ML-r2SCAN gives K2Zn2ThSe3S2 [Cmcm] an ion-clamped dielectric constant (r²SCAN) of 4.9.
ML-r2SCAN gives BiCa₂AlO₆ [R3] a clamped-ion dielectric permittivity ε(∞) of 4.1.
ML-r2SCAN+U and HSE06 gives Cu₄Pb₃ClF₁₉ [Cm] a clamped-ion dielectric permittivity ε(∞) of 2.7.
ML-HSE06 predicts that La₂Y₂LuGaO₉ [P1̄] has a clamped-ion dielectric permittivity ε(∞) of 3.9.
ML-HSE06 gives MgHgCd₂Te₄ [I4̄] a clamped-ion dielectric permittivity ε(∞) of 7.1.
ML-r2SCAN gives CuZnLuO₃ [R3m] an ion-clamped dielectric constant (r²SCAN) of 4.5.
ML-HSE06 predicts that Sr₃AgSbO₆ [R3̄c] has a clamped-ion dielectric permittivity ε(∞) of 3.6.
ML-HSE06 predicts that Al2Te3 [Pbcn] has a clamped-ion dielectric permittivity ε(∞) of 6.8.
ML-r2SCANh gives LiTi3Al3O11 [P21/c] a clamped-ion dielectric permittivity ε(∞) of 3.8.
ML-r2SCAN gives RbCrOsO6 [P42nm] a clamped-ion dielectric permittivity ε(∞) of 10.
ML-r2SCAN+U and HSE06 predicts that Cs2RbVOF5 [I4mm] has a clamped-ion dielectric permittivity ε(∞) of 2.4.
ML-r2SCAN and HSE06 gives tetragonal LiYF₄ a clamped-ion dielectric permittivity ε(∞) of 2.2.
ML-HSE06 gives Li4AlBO2N2 [Pmmn] a clamped-ion dielectric permittivity ε(∞) of 3.1.
ML-HSE06 predicts that ZnGa₂SeS₃ [P1] has a clamped-ion dielectric permittivity ε(∞) of 5.6.
ML-HSE06 predicts that Rb2KMoF6 [Fm-3m] has a clamped-ion dielectric permittivity ε(∞) of 2.1.
ML-r2SCANh gives Ag₂BeSiS₄ [I4̄] a clamped-ion dielectric permittivity ε(∞) of 5.5.
ML-r2SCAN predicts that MgAl₄H₂₄Ir₃ [P312] has an ion-clamped dielectric constant (r²SCAN) of 3.5.
ML-HSE06 gives Sr₂GeS₂Se₂ [P2₁] a clamped-ion dielectric permittivity ε(∞) of 4.9.
ML-HSE06 gives Na2Li2GaBF10 [Fmm2] a clamped-ion dielectric permittivity ε(∞) of 1.9.
ML-r2SCAN gives ZnGa(CN2)N [Pmn21] a clamped-ion dielectric permittivity ε(∞) of 4.5.
ML-HSE06 predicts that BiSc₃₁O₃₂(O₂)₁₆ [Cm] has a clamped-ion dielectric permittivity ε(∞) of 4.0.
ML-HSE06, on the structure from r2SCAN0 predicts that Sr2TiO4 [Pnma] has a high-frequency dielectric constant (HSE06) of 3.1.
ML-r2SCAN and r2SCAN+rVV10 gives InCl₃ [C2/m] a clamped-ion dielectric permittivity ε(∞) of 3.1.
ML-r2SCAN and r2SCAN+rVV10 predicts that Sn₄TeSe₃S₄ [P3̄m1] has a clamped-ion dielectric permittivity ε(∞) of 9.
ML-r2SCANh predicts that Li₈Bi₂PdO₁₀ [C2/m] has a clamped-ion dielectric permittivity ε(∞) of 4.1.
ML-r2SCAN predicts that Mg₇Al₁₆Sn₇Ge₃N₃₂ [P2₁] has an ion-clamped dielectric constant (r²SCAN) of 5.3.
ML-HSE06 gives Ba2ZnAs2S6 [P21] a clamped-ion dielectric permittivity ε(∞) of 5.1.
ML-r2SCAN predicts that KMg₂GaSe₄ [I4̄2m] has an ion-clamped dielectric constant (r²SCAN) of 4.6.
ML-r2SCAN+U and HSE06 predicts that CaV(NO4)2 [C2/m] has a clamped-ion dielectric permittivity ε(∞) of 3.1.
ML-r2SCAN+U and HSE06 gives Ni4Te3SeO12 [R-3c] a clamped-ion dielectric permittivity ε(∞) of 4.6.
ML-PBEsol predicts that Ge₇SnO₁₆ [I4̄m2] has a clamped-ion dielectric permittivity ε(∞) of 3.5.
ML-HSE06 gives Na₂O₂ [Immm] a clamped-ion dielectric permittivity ε(∞) of 2.3.